Rough figures, taken from calculations and perturbed at random.

Going by approximate r2SCAN, the (0 1 0) in-plane migration barrier (upper bound) for Be diffusing interstitially in polar orthorhombic HfO2 (Pca21, No. 29, 2+ charge state) should be 1.69 eV.
For C diffusing interstitially in ZnO (4+ charge state), we find the approximate r2SCAN upper-bound migration barrier for 3D percolation to be about 1.35 eV.
The predicted upper-bound migration barrier for 3D percolation for diffusion of the F(O)-Vac(O) complex in hexagonal La2O3 (P-3m1, No. 164, 1+ charge state) (remark: At the highest saddle the closed shell isn't the lowest electronic state; In r2SCAN a state with 2 unpaired electrons is lower at the lowest form or the saddle, and no path was calculated in it), using approximate r2SCAN, is 1.84 eV.
For the upper-bound migration barrier for 3D percolation of Pd diffusing interstitially in ZnO (1+ charge state, unpaired electrons: 1), approximate r2SCAN yields about 0.6 eV.
In this work, the upper-bound migration barrier for 3D percolation for Au diffusing interstitially in ordered crystalline InGaZnO4 (P2/m, No. 10, 1+ charge state) (remark: r2SCAN's barrier changed by +0.31 eV from the smaller supercell to the larger, so it may not be converged in the cell's size) at the approximate r2SCAN level is 2.69 eV.
For a system consisting of Be diffusing interstitially in ordered crystalline InGaZnO4 (P2/m, No. 10, 2+ charge state), the approximate r2SCAN (0 0 1) in-plane migration barrier (upper bound) is about 1.70 eV.
In approximate r2SCAN, the upper-bound migration barrier for 3D percolation associated with Au diffusing interstitially in hexagonal La2O3 (P-3m1, No. 164, 1- charge state) (remark: In r2SCAN a form with the displaced host atom further from the guest, or the host further rearranged, lies up to 0.2 eV below the lowest compact form) is 1.9 eV.
Applied to diffusion of the Sr(Hf)-Vac(Hf) complex in monoclinic HfO2 (P21/c, No. 14, 6- charge state) (remark: The guest and the vacancy have formal charges of one sign, so they may repel, and be kept together only by the definition), approximate r2SCAN gives the upper-bound migration barrier for 3D percolation as about 4.74 eV.
Using approximate r2SCAN, we find that the upper-bound migration barrier for 3D percolation for Hf diffusing interstitially in zircon-type ZrSiO4 (I41/amd, No. 141, 2+ charge state) (remark: In r2SCAN a form with the displaced host atom further from the guest, or the host further rearranged, lies up to 0.1 eV below the lowest compact form) is 2.25 eV.
For a system consisting of diffusion of the Ge(Ta)-Vac(Ta) complex in WC-type TaN (P-6m2, No. 187), the approximate r2SCAN upper-bound migration barrier for 3D percolation is 4.64 eV.
Evaluating the upper-bound migration barrier for 3D percolation for Ga diffusing interstitially in monoclinic ZrO2 (P21/c, No. 14, 3+ charge state) with approximate r2SCAN gives about 2.77 eV.
In the approximate r2SCAN description of Ge diffusing interstitially in ordered ferroelectric Hf0.5Zr0.5O2 (Pc, No. 7, 4+ charge state), the upper-bound migration barrier for 3D percolation is 4.30 eV.
The upper-bound migration barrier for 3D percolation that approximate r2SCAN assigns to Si diffusing interstitially in AlN (4+ charge state) (remark: r2SCAN's barrier changed by +0.40 eV from the smaller supercell to the larger, so it may not be converged in the cell's size) is 2.8 eV.
Property: upper-bound migration barrier for 3D percolation; system: Be migration by the interstitial mechanism in La2O3 (P-3m1, hexagonal, charge +2) (remark: The lowest form's or the saddle's largest moves, in the smaller cell and then in HSE06, add up to over 0.8 Å, so HSE06's value is less sure); approximate r2SCAN value: 1.78 eV.
For Au diffusing interstitially in monoclinic ZrO2 (P21/c, No. 14, 3+ charge state), we find the approximate r2SCAN upper-bound migration barrier for 3D percolation to be 3.60 eV.
This section concerns Cr migration by the interstitial mechanism in SnO (P4/nmm, tetragonal, charge 0, unpaired electrons: 2) (remark: At the lowest form or the saddle a carrier is only weakly bound, and spreads over much of the supercell; If the spin changes on the way, to 4 unpaired electrons, the barrier in r2SCAN in the smaller cell could be as low as 1.52 eV), whose upper-bound migration barrier for 3D percolation in approximate r2SCAN is 2.47 eV.
